Estimates, from a fitted model

# ML-estimated band gap [eV]; ML-estimated ΔH_f [eV/at.]; ML-estimated average atomic volume [Å³ per atom]; ML-estimated Debye temperature [kelvins]
Sn2SbS1.7Te0.3I3 = 1.45, -0.39, 33.6, 143
Eu4Ga2O9 = 3.41, -3.1, 14.36, 374
As0.14P0.86 = 0.21, -0.03, 19.87, 294
Bi0.46Sb1.54Se2.5S0.5 = 1.00, -0.26, 26.7, 181
CsCa2Ta3Te10 = 0.38, -0.80, 33.0, 133
Ge5NaO12Yb = 3.90, -2.3, 12.71, 424
Er1.8Sm0.2Mo3O12 = 3.45, -2.6, 15.13, 325
Ge2HoNaS6 = 2.66, -1.1, 22.7, 255
HgAl2Se2O2 = 2.49, -1.7, 19.35, 251
Zn0.37Eu0.63Se = 2.10, -1.8, 26.5, 215
CsCd3.2Zn0.8Ga5Se12 = 2.31, -0.8, 26.7, 201
Cs0.5Li0.5PbI3 = 1.99, -1.0, 40.9, 107
Na2Nb3.99Cr0.01Se4O19 = 3.45, -2.0, 14.12, 359
Sc0.7Al0.3H3 = 2.86, -0.37, 8.01, 682
CrIn3O6 = 2.49, -2.0, 11.85, 458
K0.2Rb0.8YS2 = 3.95, -2.2, 26.9, 295